Ta3ZnCuB2P2 (P4/mmm) was studied in ML-r²SCAN, where its plasmonic quality factor −ε1/ε2 at 633 nm equals 0.00.
Fe7SnPt4 (P-3m1) was studied in ML-r²SCAN, where its plasmonic quality factor −ε1/ε2 at 633 nm equals 0.27.
Within ML-r²SCAN, LaAu2Zn2In (P-3m1, No. 164) is found to have a plasmonic quality factor −ε1/ε2 at 633 nm of 0.36.
Ca2MnTe (Amm2, No. 38) was studied in ML-r²SCAN, where its plasmonic quality factor −ε1/ε2 at 633 nm equals 0.03.
Li16Cu5In11 (P-4m2, No. 115) was studied in ML-r²SCAN, where its plasmonic quality factor −ε1/ε2 at 633 nm equals 2.05.
Within ML-r²SCAN, MgAgGa (P-62m, No. 189) is found to have a plasmonic quality factor −ε1/ε2 at 633 nm of 0.44.
Within ML-r²SCAN, SrRh3Ag2 (C2/m, No. 12) is found to have a plasmonic quality factor −ε1/ε2 at 633 nm of 0.40.
Within ML-r²SCAN, YPtSn4 (Cmcm) is found to have a plasmonic quality factor −ε1/ε2 at 633 nm of 0.21.
Within ML-r²SCAN, Pt5RhGe (P4/mmm, No. 123) is found to have a plasmonic quality factor −ε1/ε2 at 633 nm of 0.43.
SrBaZn4Si2 (P-6m2, No. 187) was studied in ML-r²SCAN, where its plasmonic quality factor −ε1/ε2 at 633 nm equals 0.00.
Within ML-r²SCAN, Y3PdIr2ZnIn2 (Amm2) is found to have a plasmonic quality factor −ε1/ε2 at 633 nm of 0.16.
La2Ba2Ga (C2/c, No. 15) was studied in ML-r²SCAN, where its plasmonic quality factor −ε1/ε2 at 633 nm equals 0.26.
Within ML-r²SCAN, Hf2BBi (P63/mmc, No. 194) is found to have a plasmonic quality factor −ε1/ε2 at 633 nm of 0.17.
Ca2InS (R-3m) was studied in ML-r²SCAN, where its plasmonic quality factor −ε1/ε2 at 633 nm equals 0.49.
LaAu2Co (P63/mmc, No. 194) was studied in ML-r²SCAN, where its plasmonic quality factor −ε1/ε2 at 633 nm equals 0.18.
Y2MgPt2 (P4/mbm, No. 127) was studied in ML-r²SCAN, where its plasmonic quality factor −ε1/ε2 at 633 nm equals 0.41.